Cr<sub>6</sub>P<sub>2</sub>PdS<sub>3</sub> [C2/m, no. 12] by ML-r²SCAN -> lowest unscreened intraband plasma energy over electric-field directions 1.34 eV
AsTeTi<sub>2</sub> [P-6m2, no. 187] by ML-r²SCAN -> lowest unscreened intraband plasma energy over electric-field directions 2.32 eV
Mg<sub>2</sub>Ni<sub>3</sub>Si [Pmm2, no. 25] by ML-r²SCAN -> lowest unscreened intraband plasma energy over electric-field directions 3.33 eV
Au<sub>2</sub>Ga<sub>2</sub>Sr [P4/nmm, no. 129] by ML-r²SCAN -> lowest unscreened intraband plasma energy over electric-field directions 3.56 eV
Ti6RhTe2 [P-62m] by ML-r²SCAN -> lowest unscreened intraband plasma energy over electric-field directions 1.63 eV
AuMg<sub>3</sub>Zn [Pmmn, no. 59] by ML-r²SCAN -> lowest unscreened intraband plasma energy over electric-field directions 6.28 eV
ZrTiCu [Imma] by ML-r²SCAN -> lowest unscreened intraband plasma energy over electric-field directions 2.66 eV
In<sub>5</sub>Pd [Cmmm, no. 65] by ML-r²SCAN -> lowest unscreened intraband plasma energy over electric-field directions 6.69 eV
Rh2TaSc [Pmc21] by ML-r²SCAN -> lowest unscreened intraband plasma energy over electric-field directions 2.58 eV
Ag<sub>3</sub>Ba<sub>2</sub>Pt<sub>5</sub> [Ibam, no. 72] by ML-r²SCAN -> lowest unscreened intraband plasma energy over electric-field directions 2.20 eV
Pb<sub>6</sub>Se<sub>5</sub> [C2/m, no. 12] by ML-r²SCAN+rVV10 -> lowest unscreened intraband plasma energy over electric-field directions 1.13 eV
AlRhSc<sub>2</sub> [P4/mmm, no. 123] by ML-r²SCAN -> lowest unscreened intraband plasma energy over electric-field directions 4.08 eV
AlBa<sub>3</sub>GaN<sub>2</sub> [Imm2, no. 44] by ML-r²SCAN -> lowest unscreened intraband plasma energy over electric-field directions 0.75 eV
BeCoIr<sub>6</sub>Sr<sub>2</sub> [R-3m, no. 166] by ML-r²SCAN -> lowest unscreened intraband plasma energy over electric-field directions 1.73 eV
NiPRa [I4<sub>1</sub>md, no. 109] by ML-r²SCAN -> lowest unscreened intraband plasma energy over electric-field directions 1.80 eV
BaGaIrPd [I-4m2, no. 119] by ML-r²SCAN -> lowest unscreened intraband plasma energy over electric-field directions 2.31 eV
AuIn<sub>4</sub>PdSr<sub>2</sub> [Amm2, no. 38] by ML-r²SCAN -> lowest unscreened intraband plasma energy over electric-field directions 3.90 eV
AgSc<sub>4</sub>Zr [P4/mmm, no. 123] by ML-r²SCAN -> lowest unscreened intraband plasma energy over electric-field directions 1.86 eV
AlInLa<sub>4</sub>Ni<sub>2</sub>Rh<sub>2</sub> [C2/c, no. 15] by ML-r²SCAN -> lowest unscreened intraband plasma energy over electric-field directions 2.06 eV
Ca5TiMn4Cu2 [P-3m1] by ML-r²SCAN -> lowest unscreened intraband plasma energy over electric-field directions 1.48 eV
AuGa<sub>2</sub>Hf [P4/mmm, no. 123] by ML-r²SCAN -> lowest unscreened intraband plasma energy over electric-field directions 5.45 eV
BeRu<sub>2</sub>Sb<sub>2</sub>VZn<sub>4</sub> [P6<sub>3</sub>/mmc, no. 194] by ML-r²SCAN -> lowest unscreened intraband plasma energy over electric-field directions 2.10 eV
Ag<sub>9</sub>Ga<sub>3</sub>Mg<sub>2</sub>Sr<sub>6</sub> [Cmcm, no. 63] by ML-r²SCAN -> lowest unscreened intraband plasma energy over electric-field directions 2.29 eV
CoGaSr<sub>2</sub> [Amm2, no. 38] by ML-r²SCAN -> lowest unscreened intraband plasma energy over electric-field directions 1.45 eV